Surrogate-model predictions

Q: What does surrogate HSE06 give for Ga at a site normally held by Si as a nearest neighbour of the Ga_Si substitutional defect in 3C-SiC (remark: shallow levels aren't counted)?
A: The energy of the 0/-1 transition above the valence band top is 0.32 eV.